# Learned estimates of DFT results for real and hypothetical materials (not first-principles results)

NiInAlO4 [Cmcm], Al and Ni on each other's sites, charge: 0; ML-DFT-r2SCAN; site-exchange energy for two neighboring atoms: 1.06 eV
Mg6Ga9Pt10Rh3 [Immm, orthorhombic], rhodium–magnesium anti-site defect pair, charge: 0; ML-DFT-r2SCAN; site-exchange energy for two neighboring atoms: 1.32 eV
Mn2RuAl [I4/mmm, tetragonal], ruthenium–manganese anti-site defect pair, charge: 0; ML-DFT-r2SCAN; site-exchange energy for two neighboring atoms: 0.66 eV
AgInSe2 [I-42d], Ag and In on each other's sites, charge: 0; ML-DFT-r2SCAN; site-exchange energy for two neighboring atoms: 1.05 eV
Ba2NiIn [Cm], In and Ni on each other's sites, charge: 0; ML-DFT-r2SCAN; site-exchange energy for two neighboring atoms: 0.76 eV
SrPt3ZnB [P6/mmm, hexagonal], zinc–platinum anti-site defect pair, charge: 0; ML-DFT-r2SCAN; site-exchange energy for two neighboring atoms: 1.65 eV
LiPdBi [P6_3/mmc, hexagonal], palladium–lithium anti-site defect pair, charge: 0; ML-DFT-r2SCAN; site-exchange energy for two neighboring atoms: 0.96 eV
CuTa2O6 [P21/c], Cu and Ta on each other's sites, charge: 0; ML-DFT-r2SCAN; site-exchange energy for two neighboring atoms: 1.67 eV
VPt2 [Immm], V and Pt on each other's sites, charge: 0; ML-DFT-r2SCAN; site-exchange energy for two neighboring atoms: 1.40 eV
Pr2FeWO6 [Immm, orthorhombic], iron–tungsten anti-site defect pair, charge: 0; ML-r²SCAN+U; site-exchange energy for two neighboring atoms: 1.03 eV
In2SnGe [I-42d, tetragonal], tin–indium anti-site defect pair, charge: 0; ML-r²SCAN+rVV10; site-exchange energy for two neighboring atoms: 0.24 eV
RbNaSe2O7 [C2/c, monoclinic], rubidium–selenium anti-site defect pair, charge: 0; ML-DFT-r2SCAN; site-exchange energy for two neighboring atoms: 4.91 eV
SrHf4N6 [C2/m, monoclinic], nitrogen–hafnium anti-site defect pair, charge: 0; ML-DFT-r2SCAN; site-exchange energy for two neighboring atoms: 10.60 eV
SrZn2In3 [C2/m, monoclinic], zinc–indium anti-site defect pair, charge: 0; ML-DFT-r2SCAN; site-exchange energy for two neighboring atoms: 0.20 eV
NaCaMgFeSi4O12 [C2], Mg and Si on each other's sites, charge: 0; ML-DFT-r2SCAN; site-exchange energy for two neighboring atoms: 2.35 eV
Cs2Ba3Ge2AsPt2 [Amm2, orthorhombic], arsenic–platinum anti-site defect pair, charge: 0; ML-DFT-r2SCAN; site-exchange energy for two neighboring atoms: 0.52 eV